Machine-learning estimates, not calculations

crystal & theory & remark & work of separation [J/m²] \\
\hline
Fm$\bar{3}$m iridium (111)/Pm$\bar{3}$m MgPd (111) & ML-estimated r²SCAN+rVV10 & - & 3.5 \\
I4/m Ti$_{5}$Te$_{4}$ (110)/P6$_{3}$/mmc trititanium aluminide (10$\bar{1}$0) & ML-estimated r²SCAN+rVV10 & - & 2.4 \\
P4$_{2}$/mnm iridium oxide (110)/P2$_{1}$2$_{1}$2$_{1}$ BeO$_{2}$H$_{2}$ (001) & ML-estimated r²SCAN+rVV10 & this method failed a lab check: work of separation & 1.3 \\
Pm$\bar{3}$m TiRe (110)/Fm$\bar{3}$m calcium sulfide (100) & ML-estimated r²SCAN+rVV10 & this method failed a lab check: work of separation & 1.4 \\
P6/mmm zirconium diboride (0001)/Pm$\bar{3}$m Ni$_{3}$Ge (111) & ML-estimated r²SCAN+rVV10 & - & 4.7 \\
R3m nickel(II) sulfide (02$\bar{2}$1)/Pm$\bar{3}$m Ba$_{3}$SnO (110) & ML-estimated r²SCAN+rVV10 & - & 1.5 \\
Pbcn V2C(010) on P42/mnm MoO2(101) & ML-estimated r²SCAN+rVV10 & - & 4.3 \\
Fm-3m TbTe(100) on P-3m1 Sm2O2S(01-11) & ML-estimated r²SCAN+rVV10 & this method failed a lab check: work of separation & 0.7 \\
Pm$\bar{3}$m NbIr$_{3}$ (111)/C2/c niobium pentoxide (100) & ML-estimated r²SCAN+rVV10 & this method failed a lab check: work of separation & 2.1 \\
Cr(110) on CdF2(110) (fluorite structure) & ML-estimated r²SCAN+rVV10 & this method failed a lab check: a work of adhesion's change between two substrates & 2.3 \\
R$\bar{3}$m PtCoO$_{2}$ (01$\bar{1}$2)/Pnnm osmium diphosphide (101) & ML-estimated r²SCAN+rVV10 & this method failed a lab check: work of separation & 2.3 \\
I-4 Zr3Te(100) on P4/nmm AgLaOS(001) & ML-estimated r²SCAN+rVV10 & this method failed a lab check: work of separation & 2.9 \\